Surrogate-model predictions (not calculations)

ZrPt3 (P21/m) / ML-r2SCAN meta-GGA (remark: probably metallic, and in good metals electrons carry most of the heat) / minimum lattice thermal conductivity: 0.795 W/(m K)